Machine-learning estimates, not calculations

formula; symmetry; case; functional; remark; result
ZrSiO4; I41/amd; Ca on Zr's site next to F on O's site; ML-hybrid DFT (HSE06); shallow levels aren't counted; (+/-) CTL above the VBM 0.68 eV
ceria (CeO2); Fm-3m; (Ni_i–I_O) defect complex; ML-predicted hybrid DFT (HSE06); shallow levels aren't counted; (7+/5+) CTL above the VBM 0.19 eV
zincblende InP; F-43m; (Se_P–K_In) defect complex; surrogate hybrid DFT (HSE06); shallow levels aren't counted; (+/0) CTL above the VBM 0.17 eV
α-quartz GeO2; -; (Cr_i–Al_Ge) defect complex; ML-hybrid DFT (HSE06); shallow levels aren't counted; (2+/+) CTL above the VBM 0.06 eV
rutile SnO2; -; (Ni_Sn–F_O) defect complex; estimated hybrid DFT (HSE06); shallow levels aren't counted; (0/-) CTL above the VBM 1.35 eV
baddeleyite-type HfO2; -; (Ni_i–V_Hf) defect complex; estimated hybrid DFT (HSE06); shallow levels aren't counted; (2+/+) CTL above the VBM 0.94 eV
zincblende Si0.5Ge0.5; F-43m; (Ni_i–C_Si) defect complex, ordered alloy; ML-estimated hybrid DFT (HSE06); shallow levels aren't counted; (+/0) CTL above the VBM 0.04 eV
Si-I; -; (Fe_i–S_Si) defect complex; ML-estimated hybrid DFT (HSE06); shallow levels aren't counted; (2+/+) CTL above the VBM 0.32 eV